Estimated by a model fitted to DFT

Calculations on an YPd$_3$(110)/KN$_3$(100) junction with ML-predicted r²SCAN+rVV10 (remark: this method failed a lab check: work of separation) yield a work of separation of 1.03 J/m². With ML-predicted r²SCAN+rVV10, we obtain for a TmTl(111)/Ir$_2$P(111) junction a work of separation of 3.25 J/m². With ML-predicted r²SCAN+rVV10, we obtain for a V$_3$Si(110)/TiSe(10$\bar{1}$0) junction a work of separation of 3.08 J/m². With ML-predicted r²SCAN+rVV10, we obtain for I4/mmm Sr4As2O(001) on P4/nmm SmSF(001) a work of separation of 0.57 J/m².